Predictions of a model fitted to DFT for possibly hypothetical materials (not calculations)

ML-r2SCAN+U run on MgY2Ge3O8 [C2/m] finished: shear modulus = 44 GPa
ML-r²SCAN run on Ir2NbZrCa [No. 119] finished: shear modulus = 44 GPa
ML-r²SCAN run on Bi3LaS4O4 [No. 63] finished: shear modulus = 32 GPa
ML-r²SCAN run on HfLi6Ge2 [No. 164] finished: shear modulus = 33 GPa
ML-r²SCAN run on GaScZn5O8 [No. 11] finished: shear modulus = 48 GPa
ML-r²SCAN run on OsAgRaF9 [No. 166] finished: shear modulus = 9 GPa
ML-r2SCAN+rVV10 run on SrSbAs [P21/m] finished: shear modulus = 26 GPa
ML-r²SCAN run on Pt2BaGe2 [No. 63] finished: shear modulus = 27 GPa
ML-r2SCAN+U run on Tc2FeRbO8 [No. 164] finished: shear modulus = 18 GPa
ML-r2SCAN+rVV10 run on MgLaNTe [No. 129] finished: shear modulus = 32 GPa
ML-r2SCAN+rVV10 run on Er3SbMgS3 [No. 221] finished: shear modulus = 49 GPa
ML-r²SCAN run on Nb4TiC5 [No. 87] finished: shear modulus = 214 GPa
ML-r²SCAN run on Pd2Ir2Co2Mn5Ta2 [No. 47] finished: shear modulus = 90 GPa
ML-r²SCAN run on Ni4Sc2GeP3 [No. 115] finished: shear modulus = 61 GPa
ML-r²SCAN run on TaVRu2 [I4/mmm] finished: shear modulus = 89 GPa
ML-r²SCAN run on Na4CaOs3O12 [P3] finished: shear modulus = 33 GPa
ML-r2SCAN+U run on GaNiLu2O6 [No. 14] finished: shear modulus = 90 GPa
ML-r²SCAN run on Y7SiIrRh6 [C2/m] finished: shear modulus = 36 GPa
ML-r2SCAN+rVV10 run on PB2O3F3 [No. 2] finished: shear modulus = 10 GPa
ML-r²SCAN run on AlGa2Y6 [No. 189] finished: shear modulus = 33 GPa
ML-r²SCAN run on Ti4InC2Bi [No. 187] finished: shear modulus = 81 GPa
ML-r²SCAN run on InVNbTh2C4 [No. 62] finished: shear modulus = 86 GPa
ML-r²SCAN run on PtRuNiAu [No. 216] finished: shear modulus = 62 GPa
ML-r²SCAN run on SnHf3 [No. 221] finished: shear modulus = 52 GPa
ML-r²SCAN run on La3Ni4Sn4 [P1] finished: shear modulus = 30 GPa
ML-r²SCAN run on PtCd2Y2SrBa2O10 [No. 12] finished: shear modulus = 55 GPa
ML-r²SCAN run on Ir4NiW3 [No. 139] finished: shear modulus = 178 GPa
ML-r²SCAN run on LiFe2MnO6 [R3] finished: shear modulus = 85 GPa
ML-r2SCAN+U run on VFeBiO5 [No. 2] finished: shear modulus = 31 GPa
ML-r²SCAN run on MgBO2F [P21/c] finished: shear modulus = 61 GPa
ML-r²SCAN run on CdAg2SiTe3Se [No. 8] finished: shear modulus = 14 GPa
ML-r2SCAN+rVV10 run on Tl2NiGePdSe4 [No. 1] finished: shear modulus = 13 GPa